Values estimated by a neural network for possibly hypothetical materials (not calculations):

crystal	space group	system	method	remark	result
β-Al2O3/β-Al0.75In0.25GaO3 on β-Al0.5In0.25Ga1.25O3(010)	-	-	an ML model of a dielectric-dependent hybrid + SOC	this method failed a lab check	valence band step from the second layer to the first layer -0.16 eV
zinc dichloride (ZnCl2)	I-42d	-	ML-r²SCAN and r²SCAN+rVV10	-	electronic dielectric constant 2.96
amorphous phosphorus silicon tungsten oxide (Si/(P+Si+W) = 0.22, W/(P+Si+W) = 0.17)	-	-	ML-r²SCAN+rVV10	a learned potential made the glass	formation energy per atom (E_form) -2.36 eV atom⁻¹
Y19Sc3Al6Zn45	P-62m	-	ML-DFT-r2SCAN	-	ω_p 2.28 eV
ordered LiZnSb0.4As0.6	P4/nmm	As-on-Zn antisite	ML-r²SCAN with HSE06 band edges	further charges may be stable	(+1/0) level relative to the valence band maximum 0.25 eV
CoInLa2O6	P2_1/c	-	ML-r²SCAN+U+rVV10	-	enthalpy of formation -2.74 eV atom⁻¹
ErSi/InGaAs2(001) interface	-	-	ML-DFT-r2SCAN	-	interface energy -0.41 J/m²
Cu2Mg2MnS8Sn2	I-42m	-	ML-r²SCAN, quasi-harmonic to first order	-	mean linear thermal expansion coefficient at 300 K from r2SCAN 7.5 ppm/°C
Pm-3m ScAl3(100) on Amm2 BaTiO3(100)	-	-	ML-r²SCAN+rVV10 with HSE06 band edges	this method failed a lab check	n-type barrier height 0.28 eV
Cl18Nb6Tb	R-3	-	ML-DFT-HSE06	-	electronic dielectric constant 4.87
a-As-Te-Se-Ge (29 at.% Te, 23 at.% Se and 17 at.% Ge, balance As)	-	-	ML-DFT-r2SCAN	a learned potential made the glass	dielectric constant κ (static) 15.6
P42/mnm TaO2(100) on Fm-3m CdF2(110), fit 2	-	-	ML-r²SCAN+rVV10 with HSE06 band edges	this method failed a lab check	n-type barrier height -0.14 eV
Mg2N8NbTiZr4 (110) surface	I4/mmm	-	ML-DFT-r2SCAN	-	surface energy σ 1.43 J/m²
HgI2(001) (P4_2/nmc) deposited on La2Si2O7(011) (P2_1/c)	-	-	ML-r²SCAN+rVV10 with HSE06 band edges	-	valence band step from the substrate to the film -0.16 eV
a-SiC0.538 (density 1.868 g/cm³)	-	-	ML-DFT-r2SCAN	a learned potential made the glass	dielectric constant κ (static) 12.8
Fe8MnO16Zn3	P-4m2	-	ML-r²SCAN+U+rVV10	-	B_0 188 GPa
ZrO2(−111) (baddeleyite structure)–Fe(110) interface	-	-	ML-r²SCAN+rVV10 with HSE06 band edges	-	n-type barrier height 1.45 eV
Al4Ca3Mg2 (40-1) surface	C2/m	-	ML-DFT-r2SCAN	-	work function Φ 3.26 eV
Cu8RhSc3	R3m	V_Cu migration, path: the easiest	ML-r²SCAN on a learned potential's paths	-	migration energy ΔE_m 0.70 eV
GeNiSe	C2/m	-	ML-r²SCAN+rVV10	-	ω_p 2.53 eV
tantalum metal (Ta)	Im-3m	dilute Ru solute	ML-DFT-r2SCAN	-	enthalpy of dissolution of the solute from its elemental form -1.34 eV
CaLi2O12P4 (001) surface	P4/nbm	-	ML-DFT-r2SCAN	-	E_vac − E_VBM 6.81 eV
C23H15NO	P-1	N self-interstitial	ML-r²SCAN with HSE06 band edges	further charges may be stable	(0/-1) level relative to the valence band maximum 2.33 eV
ZrO2 covered by largely disordered RuSc	-	-	ML-DFT-r2SCAN	a learned potential made the glass; this method failed a lab check	WF_eff 3.57 eV